Estimates, from a fitted model

# ML-estimated refractive index; ML-estimated Debye temperature θ_D [kelvins]; ML-estimated volume per atom [Å³/atom]; ML-estimated band gap [electronvolts]
Cs₂SiH₈F₅ = 1.41 191 14.45 7.6
K2MgSe2H12O14 = 1.49 333 11.14 5.5
Ca2AsBr = 2.42 278 28.2 2.4
Sr₂Te₂FeHS₉ = 2.51 235 22.9 1.7
SeGe₆N₂O₈ = 1.86 402 15.02 3.7
Mn₀.₉₇₈Fe₀.₀₁₆Mg₀.₀₀₅₈Ni₀.₀₀₀₂CO₃ = 1.77 526 10.28 4.7
Na2Cr3Ni2O12 = 2.01 413 12.71 1.6
CaK₆O₄ (P6₃mc, hexagonal) = 1.71 318 20.1 3.3
TeI₆ = 3.17 100 43.3 1.3
BaNi2TeS2 = 3.03 243 22.0 0.54
SnCl4 = 1.68 135 31.7 4.6
Sr5Si3F22 (P21212) = 1.42 372 12.75 10.5
Rb₂CuI₄H₄O₂ (P4₂/mnm, tetragonal) = 1.83 137 24.7 2.8
MnO₁₁Sb₄ = 2.00 488 11.71 2.5
CoPr₃RbBr₁₂ = 1.92 155 31.3 3.0
La₂SrAg₀.₀₁Cu₁.₉₉O₆.₀₃ = 2.41 403 13.34 1.6
NdSbBr₆ = 2.19 137 33.1 2.8
Te4H6W3O20 = 2.00 271 12.56 3.9
NH₄FeF₃ = 1.48 405 9.01 4.0
AgIO₇H₆ = 1.70 259 10.12 3.0
PdSrO₃ = 2.74 396 12.34 1.4
B2H12CuBr4Ge2 = 1.78 181 14.92 3.4
Co₂Cs₂S₃O₁₂ = 1.60 307 15.31 3.9
Cd₃Tl₂O₆ = 2.45 261 14.02 1.7
Pd₃CaIF₁₃ = 1.63 224 15.09 2.3
Hg₃K₂O₄ = 2.05 167 18.84 2.5
H1.96Pt0.04 = 1.31 152 11.48 10.4
LiEuW₂O₈ = 2.03 350 12.33 3.8
Ba₀.₆F₁₂Sr₀.₄V₂ = 1.54 260 14.64 3.9
In₀.₂₂Ga₀.₇₈N = 2.40 552 12.26 2.6
FeBa₃GeN₄ = 2.70 276 18.84 1.2
ZnK₆Se₄ = 1.92 197 32.2 2.8